formula & space group & theory & stiffness matrix element C$_{66}$ [GPa] \\
\hline
HoPtGe & Cmcm & ML-r²SCAN & 49.7 \\
orthorhombic Sc$_7$Mn$_2$Se$_2$ & No. 44 & ML-r²SCAN & 53.5 \\
orthorhombic Mg$_5$Au$_2$In$_4$ & No. 55 & ML-r²SCAN & 26.8 \\
tetragonal SrInNi$_2$Sn$_4$Au$_6$ & No. 119 & ML-r²SCAN & 19.4 \\
W5Cr3 & Cmmm & ML-r²SCAN & 134.5 \\
orthorhombic Ce$_3$O$_3$N$_2$ & No. 36 & ML-r²SCAN & 50.0 \\
orthorhombic PdO & No. 31 & ML-r2SCAN+rVV10 and r2SCAN & 43.1 \\
triclinic SrSm$_2$Tm$_2$S$_7$ & No. 2 & ML-r²SCAN & 36.4 \\
tetragonal BaNi$_3$Si & No. 129 & ML-r²SCAN & 33.6 \\
orthorhombic BaLaRh$_2$Zn$_4$ & No. 38 & ML-r²SCAN & 41.1 \\
monoclinic ordered KAl$_{0.5}$Ga$_{0.5}$P$_2$O$_7$ & No. 14 & ML-r²SCAN & 44.1 \\
tetragonal YMnIrSi$_2$ & No. 119 & ML-r²SCAN & 91.7 \\
AlCr2In2Cl8F3 & C2/m & ML-r²SCAN & 10.3 \\
Li8Ag31AuF40 & P1 & ML-r²SCAN & 14.2 \\
Sr2MgZn3Al4 & P-4m2 & ML-r²SCAN & 34.7 \\
HgCd2Se3 & Cc & ML-r2SCAN+rVV10 and r2SCAN & 16.4 \\
orthorhombic Sn$_2$GeO$_3$ & No. 71 & ML-r2SCAN+rVV10 & 23.6 \\
C6H13Cl2Fe2GaO11 & Cc & ML-r2SCAN+U+rVV10 & 8.6 \\
tetragonal Ca$_2$Mg$_3$Sn$_{10}$Bi$_5$ & No. 121 & ML-r²SCAN & 16.2 \\
tetragonal Ca$_2$FeN & No. 123 & ML-r2SCAN+rVV10 & 27.0 \\
orthorhombic Mg$_2$InFe$_6$Ag$_3$Sn$_3$ & No. 59 & ML-r²SCAN & 41.8 \\
orthorhombic S$_2$Ge$_2$ & No. 41 & ML-r2SCAN+rVV10 & 23.5 \\
monoclinic Ra$_6$Sr$_6$ZnSnS$_{10}$ & No. 12 & ML-r2SCAN+rVV10 & 24.8 \\
YNiCuGa₂ & I4̄m2 & ML-r²SCAN & 35.8 \\